orthorhombic Yb4Cd9Co3O16 [Cmmm], (110)-oriented surface by ML-r²SCAN+rVV10 -> electron work function 3.83 eV
Ti4Sb2N [I4/mmm], (001) surface by ML-r2SCAN -> electron work function 3.58 eV
La4Ti2AgS5 [Pm], (11-2) surface by ML-r²SCAN+rVV10 -> electron work function 2.89 eV
tetragonal AgCu6Se4 [I4/mmm], (100)-oriented surface by ML-r2SCAN -> electron work function 5.11 eV
MgRuNi [Imma], (110) surface by ML-r2SCAN -> electron work function 4.06 eV
tetragonal Tb5Zn4Tl [P4/mmm], (111)-oriented surface by ML-PBEsol -> electron work function 3.44 eV
orthorhombic CaIn2Ga [Pnma], (210)-oriented surface by ML-r2SCAN -> electron work function 3.79 eV
trigonal Hf3In2C2 [P-3m1], (0001)-oriented surface by ML-r2SCAN -> electron work function 4.15 eV
tetragonal Bi2AlRu10 [I4/mmm], (100)-oriented surface by ML-r2SCAN -> electron work function 4.31 eV
NaPd2Pb [Fm-3m], (111) surface by ML-r²SCAN+rVV10 -> electron work function 2.63 eV
tetragonal MgAu3 [I4/mmm], (001)-oriented surface by ML-r2SCAN -> electron work function 4.64 eV
trigonal ONb5 [P-3m1], (0001)-oriented surface by ML-r²SCAN+rVV10 -> electron work function 4.58 eV
trigonal LiSc15C8 [P3m1], (0001)-oriented surface by ML-r2SCAN -> electron work function 3.69 eV
hexagonal GaZr4N3 [P6_3/mmc], (10-10)-oriented surface by ML-PBEsol -> electron work function 3.09 eV
Ti5Co6Pd [Cmmm], (001) surface by ML-r2SCAN -> electron work function 4.27 eV
monoclinic Cu5BaC3 [C2/m], (20-1)-oriented surface by ML-r2SCAN -> electron work function 3.21 eV